A fitted model's guesses for materials that may not exist.

ML-r²SCAN run on Sc2Au8Zn [Immm] finished: electrical resistivity times electron mean free path (ρ·λ) for transport along the best axis = 13 ×10⁻¹⁶ Ω m²
ML-r²SCAN run on Pd3Pt3Zn2 intermetallic [Pmmm] finished: electrical resistivity times electron mean free path (ρ·λ) for transport along the best axis = 7 ×10⁻¹⁶ Ω m²
ML-r²SCAN run on Mg2Zn2Te3Pt9 [P2] finished: electrical resistivity times electron mean free path (ρ·λ) for transport along the best axis = 18 ×10⁻¹⁶ Ω m²
ML-r²SCAN run on CaSc2Ni intermetallic [P2_1/m] finished: electrical resistivity times electron mean free path (ρ·λ) for transport along the best axis = 21 ×10⁻¹⁶ Ω m²
ML-r²SCAN run on TiCr2In intermetallic [P4/mmm] finished: electrical resistivity times electron mean free path (ρ·λ) for transport along the best axis = 14 ×10⁻¹⁶ Ω m²
ML-r²SCAN run on Au3Pt4Ga4Zn12Mg9La8 [I-4m2] finished: electrical resistivity times electron mean free path (ρ·λ) for transport along the best axis = 15 ×10⁻¹⁶ Ω m²
ML-r²SCAN run on BaCa4LaNi4Po7Pt7 [C2] finished: electrical resistivity times electron mean free path (ρ·λ) for transport along the best axis = 30 ×10⁻¹⁶ Ω m²
ML-r²SCAN+rVV10 run on zirconium titanium selenide ZrTi2Se6 [C2/m] finished: electrical resistivity times electron mean free path (ρ·λ) for transport along the best axis = 239 ×10⁻¹⁶ Ω m²
ML-r²SCAN run on HfZrCoSb [P21/m] finished: electrical resistivity times electron mean free path (ρ·λ) for transport along the best axis = 19 ×10⁻¹⁶ Ω m²
ML-r²SCAN run on ScNiAg intermetallic [P-3m1] finished: electrical resistivity times electron mean free path (ρ·λ) for transport along the best axis = 12 ×10⁻¹⁶ Ω m²
ML-r²SCAN run on CuCaSbGe2 [I-4m2] finished: electrical resistivity times electron mean free path (ρ·λ) for transport along the best axis = 22 ×10⁻¹⁶ Ω m²
ML-r²SCAN run on Zr3V3Mo4Rh2 intermetallic [C2/m] finished: electrical resistivity times electron mean free path (ρ·λ) for transport along the best axis = 13 ×10⁻¹⁶ Ω m²
ML-r²SCAN run on Mg35Se [Pm] finished: electrical resistivity times electron mean free path (ρ·λ) for transport along the best axis = 18 ×10⁻¹⁶ Ω m²
ML-r²SCAN run on titanium niobium boride Ti3Nb3B4 [Amm2] finished: electrical resistivity times electron mean free path (ρ·λ) for transport along the best axis = 8 ×10⁻¹⁶ Ω m²
ML-r²SCAN run on Ni2In2Ga intermetallic [Immm] finished: electrical resistivity times electron mean free path (ρ·λ) for transport along the best axis = 9 ×10⁻¹⁶ Ω m²
ML-r²SCAN run on MgInBi2W12 intermetallic [P-6m2] finished: electrical resistivity times electron mean free path (ρ·λ) for transport along the best axis = 14 ×10⁻¹⁶ Ω m²
ML-r²SCAN run on Y3AgAl8 intermetallic [R3m] finished: electrical resistivity times electron mean free path (ρ·λ) for transport along the best axis = 19 ×10⁻¹⁶ Ω m²
ML-r²SCAN run on Mg4NiAu3 intermetallic [Cmme] finished: electrical resistivity times electron mean free path (ρ·λ) for transport along the best axis = 10 ×10⁻¹⁶ Ω m²
ML-r²SCAN run on LaAgOs6 [P4/mmm] finished: electrical resistivity times electron mean free path (ρ·λ) for transport along the best axis = 9 ×10⁻¹⁶ Ω m²
ML-r²SCAN run on zirconium indium sulfide Zr2InS [R3m] finished: electrical resistivity times electron mean free path (ρ·λ) for transport along the best axis = 15 ×10⁻¹⁶ Ω m²
ML-r²SCAN run on ordered Mg5.5Zn1.5Al3Au2 [P4/nmm] finished: electrical resistivity times electron mean free path (ρ·λ) for transport along the best axis = 13 ×10⁻¹⁶ Ω m²
ML-r²SCAN run on Mg2Zn3Ga intermetallic [Cm] finished: electrical resistivity times electron mean free path (ρ·λ) for transport along the best axis = 10 ×10⁻¹⁶ Ω m²
ML-r²SCAN run on scandium magnesium iron boride Sc2MgFe5B2 [R-3m] finished: electrical resistivity times electron mean free path (ρ·λ) for transport along the best axis = 16 ×10⁻¹⁶ Ω m²
ML-r²SCAN run on La2ZnSn10 [I4/mmm] finished: electrical resistivity times electron mean free path (ρ·λ) for transport along the best axis = 14 ×10⁻¹⁶ Ω m²